{"compound": "MnSiMoO₆", "space_group": "P4₂nm", "method": "ML-r2SCAN+U", "magnetization [T]": 0.46}
{"compound": "Tl₅Y₃As₂Se₃", "space_group": "P6/mmm", "method": "ML-r2SCAN+rVV10", "elastic constant C12 [GPa]": 27}
{"compound": "NdKO₂", "space_group": "I4₁/amd", "system": "300 K", "method": "ML-r²SCAN", "frequency below which phonons contribute 50% of κL [cm-1]": 53}
{"compound": "chalcopyrite magnesium germanium arsenide", "system": "In_Ge center", "method": "ML-r2SCAN, against HSE06's band edges", "depth of the defect's deepest level from the nearer band edge [eV]": 0.17}